Neural-network predictions for possibly hypothetical materials

* Al0.6875Ga0.3125P/GaAs0.625P0.375 heterojunction, strained to AlAs (001): ML-HSE06 with spin–orbit coupling (remark: this method failed a lab check) valence band step from the second layer to the first layer -0.60 eV
* CdS0.9375Te0.0625/In0.25Al0.75As heterojunction, strained to In0.25Al0.75As (001): ML-HSE06 with spin–orbit coupling (remark: this method failed a lab check) valence band step from the second layer to the first layer -0.75 eV
* AlAs0.125Sb0.875/In0.5625Ga0.4375As0.8125Sb0.1875 heterojunction, strained to InP (001): ML-HSE06 with spin–orbit coupling (remark: this method failed a lab check) valence band step from the second layer to the first layer 0.08 eV
* Zn0.1875Cd0.8125Se/In0.1875Al0.8125As0.9375Sb0.0625 heterojunction, strained to Zn0.125Cd0.875Se (001): ML-HSE06 with spin–orbit coupling (remark: this method failed a lab check) valence band step from the second layer to the first layer -0.71 eV
* Al0.625Ga0.375As0.1875Sb0.8125/GaAs0.1875Sb0.8125 heterojunction, strained to InAs (001): ML-HSE06 with spin–orbit coupling (remark: this method failed a lab check) valence band step from the second layer to the first layer -0.31 eV
* In0.0625Al0.25Ga0.6875N/Al0.375Ga0.625N heterojunction, strained to AlN (0001): ML-HSE06 with spin–orbit coupling (remark: this method failed a lab check) valence band step from the second layer to the first layer 0.25 eV
* InAs/In0.6875Ga0.3125As0.5P0.5 heterojunction, strained to Zn0.5Cd0.5Se (001): ML-HSE06 with spin–orbit coupling (remark: this method failed a lab check) valence band step from the second layer to the first layer 0.35 eV
* In0.3125Ga0.6875As0.5Sb0.5/In0.5625Al0.4375As on InAs0.8125P0.1875(001): ML-HSE06 with spin–orbit coupling (remark: this method failed a lab check) valence band step from the second layer to the first layer 0.52 eV